Machine-learning estimates, not calculations

ML-r²SCAN+rVV10 run on Au(110) grown on Ac(111) finished: work of separation = 3.2 J/m^2
ML-r²SCAN+rVV10 run on ScGe(001) grown on hexagonal ZnS(10-10) (remark: this method failed a lab check: work of separation) finished: work of separation = 0.9 J/m^2
ML-r²SCAN+rVV10 run on CrSb(10-10) grown on Cu3Sn(021) finished: work of separation = 1.8 J/m^2
ML-r²SCAN+rVV10 run on Ti3AlN(111) grown on SiO2(101) (P41212) (remark: this method failed a lab check: work of separation) finished: work of separation = 2.9 J/m^2
ML-r²SCAN+rVV10 run on TaMoN(001) grown on HfRu(111) finished: work of separation = 3 J/m^2
ML-r²SCAN+rVV10 run on Pm-3m RuAl(110) on Fd-3m Mg2GeO4(110) (remark: this method failed a lab check: work of separation) finished: work of separation = 1.9 J/m^2
ML-r²SCAN+rVV10 run on CuZn(110) on GeO2(100) (rutile structure) (remark: this method failed a lab check: a work of adhesion's change between two substrates) finished: work of separation = 1.2 J/m^2
ML-r²SCAN+rVV10 run on hexagonal La(0001) grown on NbPd3(001) finished: work of separation = 3 J/m^2
ML-r²SCAN+rVV10 run on Fd-3m TiW(100) [bcc (100)] on F-43m ScAuSn(110) (remark: this method failed a lab check: work of separation) finished: work of separation = 3 J/m^2
ML-r²SCAN+rVV10 run on Ni3N(0001) grown on PtSn(10-11) finished: work of separation = 3.2 J/m^2
ML-r²SCAN+rVV10 run on TaN(11-20) (P-6m2) grown on MgAl2Se4(0001) (remark: this method failed a lab check: work of separation) finished: work of separation = 0.7 J/m^2
ML-r²SCAN+rVV10 run on Ti5Al2C3(0001) grown on TlSbTe2(0001) (remark: this method failed a lab check: work of separation) finished: work of separation = 2.4 J/m^2
ML-r²SCAN+rVV10 run on Ta3AlC2(0001) grown on HfS2(0001) (remark: this method failed a lab check: work of separation) finished: work of separation = 1.8 J/m^2
ML-r²SCAN+rVV10 run on TaB2(10-12) grown on KHgF3(100) (remark: this method failed a lab check: work of separation) finished: work of separation = 3.4 J/m^2
ML-r²SCAN+rVV10 run on R3m InSe(0001) on P-421m BaS3(100) finished: work of separation = 0.3 J/m^2
ML-r²SCAN+rVV10 run on LuS(100) grown on ZrGe(010) finished: work of separation = 1.7 J/m^2